1. MgPtF6 (P42/mbc, tetragonal): ML-r2SCAN shifted to the HSE06 gap predicted onset above band gap 0.325 eV
2. AgAlBr3Cl (P1, triclinic): ML-r2SCAN+rVV10 shifted to the HSE06 gap predicted onset above band gap 0.285 eV
3. CsNbWO6 (Ima2, orthorhombic): ML-r2SCAN shifted to the HSE06 gap predicted onset above band gap 0.195 eV
4. Y6ZnSn2S14 (P3, trigonal): ML-r2SCAN shifted to the HSE06 gap predicted onset above band gap 0.122 eV
5. NaYTe2 (R-3m, rhombohedral): ML-r2SCAN shifted to the HSE06 gap+SOC predicted onset above band gap 1.143 eV
6. C6H16Cl4I4Pt (P21/c): ML-r2SCAN+rVV10 shifted to the HSE06 gap predicted onset above band gap 0.107 eV
7. SrCa2(AsO4)2 (R-3m, rhombohedral): ML-r2SCAN shifted to the HSE06 gap predicted onset above band gap 0.314 eV
8. TlPbGaF6 (P312, trigonal): ML-r2SCAN shifted to the HSE06 gap predicted onset above band gap 0.190 eV
9. Fr2LiY2TlBr10 (Fm-3m, cubic): ML-r2SCAN+rVV10 shifted to the HSE06 gap predicted onset above band gap 0.120 eV
10. K2TlYS4 (P2/m, monoclinic): ML-r2SCAN shifted to the HSE06 gap predicted onset above band gap 0.245 eV
11. CsLaSiO4 (P21/m, monoclinic): ML-r2SCAN shifted to the HSE06 gap+SOC predicted onset above band gap 0.247 eV
12. Ac2YCuTe5 (Cmc21, orthorhombic): ML-r2SCAN+rVV10 shifted to the HSE06 gap predicted onset above band gap 0.541 eV
13. Bi2O2(SeO3) (P1): ML-r2SCAN shifted to the HSE06 gap predicted onset above band gap 0.257 eV
14. YWN3 (Pmc21, orthorhombic): ML-r2SCAN shifted to the HSE06 gap predicted onset above band gap 0.417 eV
15. ScTmTe3 (Pnma, orthorhombic): ML-r2SCAN shifted to the HSE06 gap (remark: 4f levels left out) predicted onset above band gap 0.429 eV
16. Ca3(BO3)2 (Pnnm, orthorhombic): ML-r2SCAN shifted to the HSE06 gap predicted onset above band gap 0.726 eV